Surrogate-model predictions

We ran ML-predicted r2SCAN+rVV10 on I4/mcm TiSb2(101) on Fm-3m CaF2(111) (remark: this method failed a lab check: work of separation) and found that its separation work is 0.68 J m-2.
We ran ML-predicted r2SCAN+rVV10 on orthorhombic RuSb₂(110) on top of trigonal SnS₂(0001) and found that its separation work is 0.35 J m-2.
We ran ML-predicted r2SCAN+rVV10 on hexagonal WN(101̄0) on top of orthorhombic RuB₂(110) and found that its separation work is 2.2 J m-2.
When L12 VIr₃(110) on top of cubic V₃Si(110) is calculated with ML-predicted r2SCAN+rVV10, the separation work is 7.01 J m-2.
We ran ML-predicted r2SCAN+rVV10 on the ZnGa₂O₄(001)–Ga(010) interface (remark: this method failed a lab check: a work of adhesion's change between two substrates) and found that its ideal work of separation (W_sep) is 1.34 J m-2.
We ran ML-predicted r2SCAN+rVV10 on P63/mmc Re(0001) on I4/m Nb4N5(100) and found that its separation work is 2.97 J m-2.
When tetragonal Pd₄Se(001) on top of cubic CaO(100) is calculated with ML-predicted r2SCAN+rVV10 (remark: this method failed a lab check: work of separation), the separation work is 1.31 J m-2.
We ran ML-predicted r2SCAN+rVV10 on cubic Fe₃O₄(111) on top of trigonal HfSe₂(0001) (remark: this method failed a lab check: work of separation) and found that its separation work is 0.66 J m-2.
We ran ML-predicted r2SCAN+rVV10 on L12 VRh₃(111) on top of hexagonal SrPd₅(101̄0) and found that its separation work is 3.83 J m-2.
When P6/mmm TaB2(10-11) on Cmcm TiSi2(021) is calculated with ML-predicted r2SCAN+rVV10, the separation work is 2.45 J m-2.
We ran ML-predicted r2SCAN+rVV10 on rhombohedral LaCuO₃(011̄2) on top of tetragonal V₃B₂(201) and found that its separation work is 6.39 J m-2.
When cubic NiMnSb(111) on top of tetragonal ZrSiS(001) is calculated with ML-predicted r2SCAN+rVV10, the separation work is 1.51 J m-2.
We ran ML-predicted r2SCAN+rVV10 on tetragonal CoSn₂(101) on top of hexagonal Ni₃N(112̄1) and found that its separation work is 2.74 J m-2.
When cubic V₃Si(111) on top of CrB-type TaB(010) is calculated with ML-predicted r2SCAN+rVV10, the separation work is 5.8 J m-2.
We ran ML-predicted r2SCAN+rVV10 on hexagonal AuSn(0001) on top of bcc K(110) and found that its separation work is 1.16 J m-2.
We ran ML-predicted r2SCAN+rVV10 on rock-salt InTe(110) on top of monoclinic Ga₂S₃(010) (remark: this method failed a lab check: work of separation) and found that its separation work is 0.48 J m-2.
When α-Mg₃Sb₂(0001) on top of cubic BaO(100) is calculated with ML-predicted r2SCAN+rVV10, the separation work is 1.13 J m-2.
We ran ML-predicted r2SCAN+rVV10 on cubic PtAl(111) on top of tetragonal Sn(110) and found that its separation work is 2.42 J m-2.
We ran ML-predicted r2SCAN+rVV10 on P63/mmc Mg(10-11) on R-3m Ti8C5(01-12) and found that its separation work is 2.28 J m-2.
We ran ML-predicted r2SCAN+rVV10 on P63/mmc MoSe2(0001) on R-3m CuAlO2(01-12) and found that its separation work is 0.46 J m-2.
When Im-3m Cs(100) on I4/mmm Ca4As2O(001) is calculated with ML-predicted r2SCAN+rVV10 (remark: this method failed a lab check: work of separation), the separation work is 0.29 J m-2.
We ran ML-predicted r2SCAN+rVV10 on Fm-3m Ac(111) on Pm-3m TbHg(100) and found that its separation work is 2.06 J m-2.
We ran ML-predicted r2SCAN+rVV10 on fcc Pd(111) on top of tetragonal CuInSe₂(101) (remark: this method failed a lab check: work of separation) and found that its separation work is 1.84 J m-2.
We ran ML-predicted r2SCAN+rVV10 on P63/mmc Co(0001) on P63/mmc Hf3Al3C5(0001) and found that its separation work is 3.5 J m-2.
We ran ML-predicted r2SCAN+rVV10 on δ-Ni₂Si(100) on top of tetragonal PdHg(101) and found that its separation work is 2.52 J m-2.
When monoclinic TaSb₂(001) on top of orthorhombic AgCuS(100) is calculated with ML-predicted r2SCAN+rVV10 (remark: this method failed a lab check: work of separation), the separation work is 1.93 J m-2.
When α-MoGe₂(001) on top of NaTl-type LiGa(100) is calculated with ML-predicted r2SCAN+rVV10, the separation work is 2.47 J m-2.
When cubic RhSi(110) on top of C15 ZrW₂(110) is calculated with ML-predicted r2SCAN+rVV10, the separation work is 4.77 J m-2.
We ran ML-predicted r2SCAN+rVV10 on orthorhombic BaCu₂Se₂(001) on top of cubic CeO₂(111) and found that its separation work is 0.84 J m-2.
When cubic YH₂(111) on top of rhombohedral CrBr₃(0001) is calculated with ML-predicted r2SCAN+rVV10 (remark: this method failed a lab check: work of separation), the separation work is 0.61 J m-2.
When tetragonal Pt₃Ge(101) on top of cubic NaCl(110) is calculated with ML-predicted r2SCAN+rVV10 (remark: this method failed a lab check: work of separation), the separation work is 0.58 J m-2.
We ran ML-predicted r2SCAN+rVV10 on R-3 CaPtF6(11-20) on Pnma LaAsTe(001) and found that its separation work is 1.72 J m-2.